| Crystal | Symmetry | System | Functional | Remark | Result |
|---|---|---|---|---|---|
| TiMn$_{2}$Se$_{6}$ | #12 | - | ML-r2SCAN+rVV10 | - | density of electronic states at ε$_{F}$ 0.121 per eV per atom |
| GaP/In0.125Al0.875As0.5Sb0.5 on InAs(110) | - | - | ML-HSE06 + SOC | - | estimated bandgap of In$_{0.125}$Al$_{0.875}$As$_{0.5}$Sb$_{0.5}$ 1.45 eV |
| ordered BeGeAs$_{0.5}$P$_{1.5}$ | #5 | substitutional Li on the Be site, at the defect's most favorable μ limit | ML-r2SCAN with HSE06 band edges | further charges may be stable | defect formation energy at the valence band maximum (q = 0) 1.69 eV |
| RhCu$_{14}$Zn$_{25}$Y$_{4}$ | #150 | - | ML-DFT (r2SCAN) | - | electronic density of states N(E$_{F}$) with SO coupling 0.399 per eV per atom |